Estimates, from a fitted model

For each compound: ML-estimated volume per atom [Å³]; ML-estimated enthalpy of formation ΔH_f [eV atom⁻¹]
orthorhombic BaUS₂.₂O₀.₈ (Pnma, no. 62) 23.6 -2.53
Pu2(ON2)3 13.38 -1.37
Cs₂UPt₃Se₅.₉₈S₀.₀₂ 28.5 -0.94
Fe₂U₃O₉F₁₆ 15.33 -2.56
NaUO2 (P-1) 14.26 -2.93
InPu₃ 25.9 -0.44
Al₀.₆₄In₀.₁₁₀₅Th₀.₀₁₉₅Ga₀.₂₃N 11.36 -1.24
trigonal UNa₂H₆ (P3̄m1, no. 164) 11.48 -0.35
ThNaN₅O₁₇ 13.85 -0.85
UGePbO₆ 15.14 -2.39
CaPo 34.6 -1.58
Zn₆Ni₂₁U₂ 12.28 -0.23
USm₆O₁₂ 15.16 -3.76
UMn2Sn2 20.4 -0.24
Th₂CuN₂ 17.28 -1.48
CrU₂Rb₂O₁₀ 17.49 -2.79